Values estimated by a neural network for known or invented materials (not calculations):

Q: What does ML-DFT (r2SCAN) give for NiAgZn intermetallic in Imm2?
A: The reflectance (λ = 450 nm) is 53.9 %.

Q: What does ML-DFT (r2SCAN) give for W₂MoGaSi₅ (tungsten molybdenum gallium silicide) in C2?
A: The degree of spin polarisation at the Fermi energy is -2 %.

Q: What does ML-DFT (r2SCAN) give for BaCa₃Ge₂ (barium calcium germanide) in Pmc2₁?
A: The lattice contribution to the permittivity ε_latt is 13.5.

Task: estimate the ML-r2SCAN+rVV10 result for YH₂(111) on a ScS(100) substrate.
Answer: minimum interfacial distance 2.04 Å

Task: estimate the ML-hybrid DFT (HSE06) result for WTi(PO4)2F2 in P-1.
Answer: n 1.82

Q: What does ML-hybrid DFT (HSE06) give for CsK2MgF5 in Immm?
A: The predicted Eg (with SOC) is 8.22 eV.

Q: What does ML-DFT (r2SCAN) give for Ag₂CdMg₃Ga₂O₈ in P1?
A: The electronic part of the polarisability (αel) is 23.7 Å³ per formula unit.

Q: What does ML-DFT (r2SCAN) give for Y10Mg3Ni in P63/mmc?
A: The DOS at EF is 0.92 per eV per atom.

Task: estimate the ML-DFT (r2SCAN) result for La3RhAu2In3 in P-62m.
Answer: interband ε2 at 5 eV 7.69

Q: What does ML-hybrid DFT (HSE06) give for AgGaSiTe4 in I-4?
A: The n is 2.95.

Task: estimate the ML-r2SCAN shifted to the HSE06 gap result for K₃Tl₃In₁₄S₂₄ (potassium thallium indium sulfide) in P2₁.
Answer: long-wavelength index of refraction 2.31

Q: What does ML-DFT (r2SCAN) give for UAu₃ intermetallic in Pm3̄m?
A: The cohesion energy is 4.31 eV per atom.